Machine-learning estimates, not calculations

* β-Si3N4 (P63/m), 1NN complex of the Be_i defect with C occupying one N site: estimated HSE06 energy released by the reaction C_N(-1) + Be_i(+2) → C_N–Be_i(+1) 2.53 eV
* β-Ga2O3, Mo replacing a Ga atom paired with a Zr atom occupying a Ga site: ML-HSE06 (remark: shallow levels aren't counted) +3/+2 level, VBM-referenced 1.7 eV
* 4H-SiC (P63mc), Pd on the C sublattice immediately neighbouring B occupying one Si site: ML-estimated HSE06 (remark: shallow levels aren't counted) energy of the +3/+2 transition above the valence band top 0.05 eV
* WS2 (P63/mmc), Zr interstitial with charge +4, bulk 2H: ML-predicted r2SCAN rate-limiting migration barrier 1.55 eV
* polar orthorhombic HfO2, B at a site normally held by Hf paired with the Ag-on-Hf substitution at nearest-neighbour distance: surrogate HSE06 neutral binding energy 1.42 eV
* silicon, Cr_i-Fe_i pair: ML-estimated HSE06 binding energy (positive if they attract) (Cr_i(+1) + Fe_i(0) → Cr_i–Fe_i(+1)) 0.45 eV
* bulk 2H-MoS2, C at a site normally held by S next to the Li interstitial: surrogate HSE06 pair binding energy (C_S(-1) + Li_i(+1) → C_S–Li_i(0)) 0.83 eV
* θ-Al2O3 (C2/m), tellurium atom occupying an oxygen lattice site neighboring an interstitial vanadium atom: ML-estimated hybrid DFT (HSE06) binding energy (positive if they attract) (Te_O(0) + vanadium_i(+1) → Te_O–vanadium_i(+1)) 0.48 eV
* monoclinic ZrO2 (P21/c), W on the Zr sublattice as a nearest neighbour of substitutional B on the Zr site: ML-HSE06 energy gain upon B_Zr(-1) + W_Zr(0) → B_Zr–W_Zr(-1) 0.27 eV
* low quartz (SiO2), Sn replacing a Si atom next to Y replacing a Si atom: surrogate HSE06 binding energy evaluated at mid-gap -0.08 eV
* HfZrO4 (Pc), zinc at a zirconium site beside a Ge_Hf substitution, an ordered alloy: ML-HSE06 stabilization energy of the pair in Ge_Hf(+1) + Zn_Zr(+1) → Ge_Hf–Zn_Zr(+2) 0.46 eV
* ZnO (P63mc), +1 state of interstitial Co, wurtzite: ML-predicted HSE06 long-range migration barrier 0.69 eV
* wurtzite AlN, Ge on Al's site next to Mo on Al's site: estimated HSE06 (remark: shallow levels aren't counted) ε(+1/0) referenced to the valence band edge 4.1 eV
* C-type Y2O3, C atom at an interstitial site paired with interstitial Y: ML-HSE06 binding energy (positive if they attract) (Fermi level at the conduction band's bottom) 1.21 eV
* orthorhombic Si2N2O, complex of carbon on the nitrogen site and hafnium at a silicon site: estimated HSE06 binding energy (attraction positive) for C_N(+1) + Hf_Si(0) + h⁺ → C_N–Hf_Si(+2) -0.03 eV
* Cu2O (Pn-3m), interstitial N diffusion, cuprite, charge -1: surrogate HSE06 kinetic barrier to long-range diffusion 1.19 eV
* hexagonal GaN, C on N's site next to Sb on Ga's site: ML-estimated HSE06 binding energy (Fermi level at mid-gap) 1.55 eV
* BN (F-43m), migration of interstitial lanthanum, zinc-blende, charge +3: surrogate HSE06 diffusion barrier 3.22 eV
* bixbyite In2O3, nearest-neighbour pair of Sn substituting for In and S on the O sublattice: ML-predicted HSE06 binding energy (positive if they attract) (Fermi level at the host's own trapped hole's level) -1.85 eV
* rutile GeO2, Si occupying one O site with the Y_Ge substitutional defect as its nearest neighbour: estimated HSE06 binding energy (attraction positive) for Si_O(+4) + Y_Ge(-1) → Si_O–Y_Ge(+3) 2.58 eV
* rhombohedral LaAlO3 (R-3c), interstitial Li next to interstitial vanadium (V, which isn't a vacancy): ML-predicted hybrid DFT (HSE06) complex binding energy for neutral pair from neutral constituents (isolated defects minus complex) 0.85 eV
* zinc-blende GaAs (F-43m), interstitial F and Ag occupying one Ga site on neighbouring sites: estimated HSE06 charge-conserving binding energy for Ag_Ga(0) + F_i(-1) → Ag_Ga–F_i(-1) 0.48 eV
* InGaZnO4 (P2/m), F atom occupying an O site paired with Nb replacing a Zn atom, an ordered alloy: estimated HSE06 complex binding energy, F_O(+1) + Nb_Zn(+1) → F_O–Nb_Zn(+2) -0.35 eV
* SiGe (F-43m), Ni migration by the interstitial mechanism, ordered zinc-blende, charge +1: surrogate r2SCAN migration barrier 0.38 eV
* CuAu-I ordered InGaAs2, nearest-neighbor pair of a Na_i interstitial and the As vacancy, an ordered alloy: surrogate HSE06 binding energy of the +2 complex 0.04 eV
* SnO (P4/nmm), diffusing Be interstitials, q = 0, tetragonal: ML-r2SCAN hopping barrier for long-range diffusion 0.88 eV
* fluorite CaF2, complex of Te replacing a F atom and Y in place of one Ca atom: surrogate HSE06 (remark: shallow levels aren't counted) transition level above valence band (+6/+4) 0.69 eV
* TiO2, interstitial Cl in charge state +3, anatase: ML-r2SCAN kinetic barrier to long-range diffusion 1.48 eV
* B1 MgO, nearest-neighbour configuration of the Li_Mg substitutional defect and Ba at a site normally held by Mg: ML-estimated HSE06 (remark: shallow levels aren't counted) +2/+1 ionization level above the VBM 0.08 eV